## Ag(001)/InTaO4(−111) stack
ML-r2SCAN+rVV10 with HSE06 band edges results
n-type barrier height: 2.05 eV

## CoAl(110)/CdF2(110) stack
ML-r2SCAN+rVV10 with HSE06 band edges results
n-type barrier height: 0.09 eV